Machine-learning estimates for known or invented materials.

With ML-r²SCAN, we obtain for AuOsS$_{2}$ (R$\bar{3}$m, rhombohedral) (remark: without LO-TO splitting) a highest zone-center phonon of 466 cm-1.
With ML-r²SCANh, we obtain for Ba$_{3}$O$_{8}$Ta$_{2}$ (R$\bar{3}$m, rhombohedral) (remark: without LO-TO splitting) a highest zone-center phonon of 881 cm-1.
With ML-r²SCAN+rVV10, we obtain for CaGa$_{2}$Se$_{4}$ (Cccm, orthorhombic) (remark: without LO-TO splitting) a highest zone-center phonon of 301 cm-1.
With ML-r²SCAN+rVV10, we obtain for K2Te3 (Pnma) (remark: without LO-TO splitting) a highest zone-center phonon of 169 cm-1.
Calculations on AcO$_{8}$P$_{2}$Rb$_{3}$ (P$\bar{3}$m1, trigonal) with ML-r²SCAN (remark: without LO-TO splitting) yield a highest zone-center phonon of 1115 cm-1.
Calculations on CaNi$_{3}$S$_{4}$ (Pm$\bar{3}$n, cubic) with ML-r²SCAN+U (remark: without LO-TO splitting) yield a highest zone-center phonon of 387 cm-1.
With ML-r²SCAN, we obtain for C$_{2}$Mg$_{2}$O$_{11}$Pt$_{2}$Si$_{4}$ (P1, triclinic) (remark: without LO-TO splitting) a highest zone-center phonon of 1465 cm-1.
Calculations on GdMo$_{2}$O$_{9}$Sb (C2/c, monoclinic) with ML-r²SCAN (remark: without LO-TO splitting) yield a highest zone-center phonon of 976 cm-1.
Calculations on ZrTc (Pm-3m) with ML-r²SCAN (remark: without LO-TO splitting) yield a highest zone-center phonon of 189 cm-1.
With ML-r²SCAN, we obtain for CaCoN (P4$_{2}$/mmc, tetragonal) (remark: without LO-TO splitting) a highest zone-center phonon of 788 cm-1.
With ML-r²SCAN, we obtain for ordered SnSe$_{1.5}$S$_{0.5}$ (Pm, monoclinic) (remark: without LO-TO splitting) a highest zone-center phonon of 295 cm-1.
With ML-r²SCAN, we obtain for CdEuGa$_{2}$S$_{5}$ (P2$_{1}$/c, monoclinic) (remark: without LO-TO splitting) a highest zone-center phonon of 390 cm-1.
Calculations on CoMn$_{2}$S$_{8}$Ti$_{2}$ (C2/m, monoclinic) with ML-r²SCAN (remark: without LO-TO splitting) yield a highest zone-center phonon of 368 cm-1.
Calculations on CGe$_{2}$O$_{6}$ (P$\bar{3}$1m, trigonal) with ML-B3LYP (remark: without LO-TO splitting) yield a highest zone-center phonon of 1210 cm-1.
Calculations on La3CuSiS7 (P63) with ML-r²SCAN (remark: without LO-TO splitting) yield a highest zone-center phonon of 532 cm-1.
Calculations on Br$_{3}$GdI$_{3}$K$_{3}$ (R3, rhombohedral) with ML-r²SCAN+rVV10 (remark: without LO-TO splitting) yield a highest zone-center phonon of 165 cm-1.